ML estimates (not simulated directly)

- amorphous zirconium titanium silicon oxide (Zr0.47Ti0.36Si0.17O2): ML-r2SCAN+rVV10 (remark: a learned potential made the glass) density 4.39 g/cc
- amorphous Pt33In33W19Sn15 oxide: ML-r2SCAN+rVV10 (remark: a learned potential made the glass) density 7.11 g/cc
- amorphous titanium zirconium barium oxide (Zr/(Ti+Zr+Ba) = 0.2, Ba/(Ti+Zr+Ba) = 0.15): ML-r2SCAN+rVV10 (remark: a learned potential made the glass) density 4.52 g/cc
- amorphous Fe72P21Mo4B3: ML-DFT (r2SCAN) (remark: a learned potential made the glass) density 7.17 g/cc
- a-ZrBHfON (21.9 at.% Zr, 12.3 at.% B, 5.6 at.% Hf, 33.7 at.% O and 26.5 at.% N): ML-r2SCAN+rVV10 (remark: a learned potential made the glass) density 5.54 g/cc
- amorphous tantalum niobium titanium oxide (Nb/(Ta+Nb+Ti) = 0.34, Ti/(Ta+Nb+Ti) = 0.26): ML-r2SCAN+rVV10 (remark: a learned potential made the glass) density 5.59 g/cc
- amorphous silicon lanthanum oxide (La/(Si+La) = 0.44): ML-r2SCAN+rVV10 (remark: a learned potential made the glass) density 4.40 g/cc
- W-Si-Mo metallic glass (32 at.% Si and 21 at.% Mo, balance W): ML-DFT (r2SCAN) (remark: a learned potential made the glass) density 12.81 g/cc
- Ca-Zr-La metallic glass (34 at.% Zr and 27 at.% La, balance Ca): ML-DFT (r2SCAN) (remark: a learned potential made the glass) density 4.02 g/cc
- amorphous Si67P27Hf6 oxide: ML-r2SCAN+rVV10 (remark: a learned potential made the glass) density 2.61 g/cc
- a-S-Zr-Se-Te (27 at.% Zr, 26 at.% Se and 17 at.% Te, balance S): ML-r2SCAN+rVV10 (remark: a learned potential made the glass) density 4.72 g/cc
- amorphous aluminum lutetium hafnium scandium oxide (Lu/(Al+Lu+Hf+Sc) = 0.22, Hf/(Al+Lu+Hf+Sc) = 0.15, Sc/(Al+Lu+Hf+Sc) = 0.13): ML-r2SCAN+rVV10 (remark: a learned potential made the glass) density 5.90 g/cc
- Fe-B-P metallic glass (9 at.% B and 6 at.% P, balance Fe): ML-DFT (r2SCAN) (remark: a learned potential made the glass) density 7.35 g/cc
- a-SiCaBTaON (21.4 at.% Si, 7 at.% Ca, 6.2 at.% B, 4.3 at.% Ta, 44 at.% O and 17.1 at.% N): ML-r2SCAN+rVV10 (remark: a learned potential made the glass) density 3.37 g/cc
- amorphous tellurium lutetium oxide (Te0.76Lu0.24O1.88): ML-r2SCAN+rVV10 (remark: a learned potential made the glass) density 6.11 g/cc
- amorphous Si72Ge17Fe11 oxide: ML-r2SCAN+rVV10 (remark: a learned potential made the glass) density 2.65 g/cc
- amorphous tin zinc zirconium indium oxide (Zn/(Sn+Zn+Zr+In) = 0.34, Zr/(Sn+Zn+Zr+In) = 0.1, In/(Sn+Zn+Zr+In) = 0.1): ML-r2SCAN+rVV10 (remark: a learned potential made the glass) density 6.27 g/cc
- Co-Ni-Ti metallic glass (36 at.% Ni and 9 at.% Ti, balance Co): ML-DFT (r2SCAN) (remark: a learned potential made the glass) density 8.51 g/cc
- amorphous lutetium lanthanum oxide (Lu0.56La0.44O1.5): ML-r2SCAN+rVV10 (remark: a learned potential made the glass) density 7.76 g/cc
- amorphous Si27S50Se23: ML-r2SCAN+rVV10 (remark: a learned potential made the glass) density 2.41 g/cc
- amorphous Ti67P33 oxide: ML-r2SCAN+rVV10 (remark: a learned potential made the glass) density 3.30 g/cc
- amorphous B67P33 oxide: ML-r2SCAN+rVV10 (remark: a learned potential made the glass) density 2.22 g/cc
- Fe-B-Ni-Ta metallic glass (28 at.% B, 20 at.% Ni and 7 at.% Ta, balance Fe): ML-DFT (r2SCAN) (remark: a learned potential made the glass) density 8.59 g/cc
- a-Se-Sb (34 at.% Sb, balance Se): ML-r2SCAN+rVV10 (remark: a learned potential made the glass) density 5.14 g/cc